Machine-learning estimates for possibly hypothetical materials (not calculations)

Calculations on C13H9SrOS in P-1 with ML-r2SCAN+rVV10 yield an energy of the next conduction band above the lowest one of 0.33 eV. With ML-HSE, we obtain for K6TeBr4 in Cmcm a predicted minimum direct band gap of 2.50 eV. Calculations on aluminum monotelluride in P-6m2 with ML-r2SCAN and r2SCAN+rVV10 yield an index of refraction of 2.66. Calculations on Mg2Ti4Mn2Be4Ru in Pmmn with ML-r²SCAN yield a lowest bare plasma energy over all polarisations of 1.42 eV. With ML-r2SCAN, of the electrons alone, at long wavelengths, we obtain for CuAg3TeS in P-1 an index of refraction of 3.50. With ML-r²SCAN, we obtain for ordered Mg0.5Cd0.5Se in I41/amd (at 300 K) a cutoff frequency for 50% of the phonon heat transport of 31.2 1/cm. Calculations on Hg2Be3S5 in P3m1 with ML-r2SCAN+rVV10 yield a magnetization M of 0.000 μB per atom. With ML-r²SCAN, we obtain for Gd2PtS5 in Pnma a cohesive energy including spin-orbit coupling of 5.07 eV/atom. Calculations on Li4Ga3Si3O12Br sodalite with ML-r²SCAN yield a DOS effective mass m*_DOS (holes) of 31.1 m₀. Calculations on CuMgCoO3 in P21/m with ML-r2SCAN+U yield a splitting between the lowest CB and the next like-spin CB of 0.07 eV. With ML-r2SCAN+U, we obtain for CsNiBr3 in P63/mmc a Weiss temperature θ_W of -54 K. Calculations on Sn3W(PS4)6 in R3 with ML-r²SCAN yield an energy of the next conduction band above the lowest one of 0.06 eV.